{"formula": "Y₅O₄(SeO₃)₂F₃", "sg": "No. 12", "xc": "ML-r²SCAN and HSE06", "Δn": 0.10}
{"formula": "nickel palladium arsenide NiPdAs₆", "sg": "No. 12", "xc": "ML-r²SCAN", "maximum ρλ over the transport axes [×10⁻¹⁶ Ω m²]": 20}
{"formula": "Cs₂HfP₄Se₃S₆", "sg": "No. 12", "xc": "ML-r²SCAN+rVV10", "C13 [GPa]": 9}
{"formula": "lanthanum gallium nitride LaGaN₂", "sg": "No. 152", "xc": "ML-r²SCAN", "hole effective mass mh* in the (001) plane [m_e]": 2.8}